These calculated values have been blurred a little, so none is exact.

With approximate HSE06 hybrid DFT, the (0/1-) level's depth below the conduction band minimum for a defect pair of hafnium on the aluminum site and an oxygen-site vacancy in theta-Al2O3 is 0.5 eV.
In approximate r2SCAN+rVV10 with HSE06 band edges, the n-type Schottky barrier height associated with Pm-3m YMg(110) on Pmc21 AlGaN2(100) [wurtzite (11-20)] (remark: this method failed a lab check: a barrier's change between two metals on one substrate) is about 1.71 eV.
The approximate r2SCAN+rVV10 with HSE06 band edges result for the conduction band offset E_c(GaSe) − E_c(MoSi2N4) of a GaSe/MoSi2N4 heterobilayer is -0.1 eV.
Density functional theory with approximate HSE06 hybrid DFT puts the E_b (positive means attraction) for neutral pair from neutral constituents for Cd on Ga's site next to a vacancy of Ga in zinc-blende GaP (F-43m) (remark: Cd_Ga–v_Ga(0) can rearrange into a lower defect; the host may rearrange around Cd_Ga–v_Ga(0); Cd_Ga–v_Ga can rearrange into a lower defect; v_Ga can rearrange into a lower defect) at about 1.8 eV.
The lowest calculated energy vs. the NN pair (charge -1, separation 4.44 Å) for a defect pair of phosphorus on the sulfur site and a sulfur-site vacancy in 2H-MoS2 (No. 194), according to approximate r2SCAN meta-GGA, is about -0.1 eV.
Note that the approximate HSE06 (Ansatz, unrelaxed) electron injection barrier shift for P for Si in plane 5 (site 1, with 2 Ge and 2 Si as neighbours) at a contact of amorphous Ti0.33(Si,Ge)0.67 on Si0.5Ge0.5, sample 2 is about -1.40 eV.
For a defect pair of zirconium on the scandium site and interstitial hydrogen in cubic Sc2O3 (No. 206), approximate r2SCAN meta-GGA gives the metastable (0/1-) level relative to the valence band maximum as about 4.8 eV.
Approximate HSE06 hybrid DFT puts the segregation energy relative to bulk germanium for Sn substituting for Ge or Si at the Ge/Si(110) heterointerface (1.59×10¹⁴ per cm²) at -0.01 eV.
The value we adopt for the approximate r2SCAN meta-GGA lowest calculated energy vs. the NN pair (charge +2, separation 4.77 Å) of a defect pair of chlorine on the sulfur site and fluorine on the sulfur site in molybdenite (MoS2) (No. 194) (remark: Cl_S–F_S(+2) has its parts in two layers) is -0.02 eV.
Evaluating the E_b (positive means attraction) for neutral pair from neutral constituents for a defect pair of phosphorus on the germanium site and phosphorus on the silicon site in zinc-blende SiGe (an ordered alloy) (remark: P_Ge–P_Si can rearrange into a lower defect; P_Si(+1) can rearrange into a lower defect) with approximate HSE06 hybrid DFT gives about 0.80 eV.
Evaluating the dopant energy at the interface relative to that in bulk InP for H as an interstitial at the interface of In0.5Ga0.5As on InP(001) (1.43×10¹⁴ per cm²) with approximate HSE06 hybrid DFT gives about -0.02 eV.
[approximate HSE06 hybrid DFT] The migration barrier in all three dimensions for interstitial manganese (Mn_{i}) diffusion in bixbyite Sc2O3 (+2 charge state, unpaired electrons: 5) is about 0.94 eV.
The E_b (positive means attraction) for neutral pair from neutral constituents that approximate HSE06 hybrid DFT assigns to F on O's site next to Ti on Zr's site in monoclinic ZrO2 (P21/c) is about 1.62 eV.
In approximate r2SCAN meta-GGA, the (0/1-) level relative to the valence band maximum associated with a defect pair of a gallium substitutional and a selenium substitutional in c-Si (remark: at or just beyond a band edge in HSE06) is about 0.88 eV.
If approximate HSE06 hybrid DFT is used for C on B's site next to a vacancy of N in h-BN (P63/mmc) (remark: C_B–v_N can rearrange into a lower defect), the resulting metastable (1-/2-) level's depth below the conduction band minimum is about 1.7 eV.
The table lists the approximate r2SCAN meta-GGA migration barrier in all three dimensions for interstitial palladium (Pd_{i}) diffusion in zinc-blende BN (+2 charge state, unpaired electrons: 2) (remark: If the spin changes on the way, to 0 unpaired electrons, the barrier in r2SCAN could be as low as 2.29 eV; In HSE06 the form with 0 unpaired electrons is 0.10 eV lower, and its own barrier is 2.36 eV) as 2.44 eV.
For the work of separation (WoS) for the Ti2AlC(0001) [P63/mmc]/Sr2ZnN2(110) [I4/mmm] interface (remark: this method failed a lab check: work of separation), the approximate r2SCAN+rVV10 value is 3.98 J/m^2.
